Rough figures, taken from calculations and perturbed at random

{"formula": "rhombohedral LiTaO3", "case": "interstitial Sb atoms in the +3 charge state", "xc": "approximate r2SCAN", "kinetic barrier to long-range diffusion (within the (0 0 1) plane) [eV]": 4.37}
{"formula": "4H-SiC", "case": "W interstitial in charge state 0", "xc": "approximate HSE06", "migration barrier (within the (0 0 1) plane) [eV]": 2.97}